Machine-learning estimates, not calculations

monoclinic HfO2, substitutional Al on the Hf site paired with Li substituting for Hf at nearest-neighbour distance / ML-estimated HSE06 (remark: shallow levels aren't counted) / (0/-1) level measured from the valence band maximum: 1.16 eV
MgO in Fm-3m, substitutional Ti on the Mg site adjacent to one Be atom in place of a host Mg atom / ML-estimated HSE06 (remark: shallow levels aren't counted) / depth of the +2/+1 level below the CBM: 3.32 eV